These calculated values have been blurred a little, so none is exact

HfO2 [Pca21], N on O's site next to Ta on Hf's site by approximate HSE06 (remark: the host may rearrange around N_O–Ta_Hf(+6); N_O–Ta_Hf(+6) may not be converged) -> transition level (6+/4+) above E_v 1.26 eV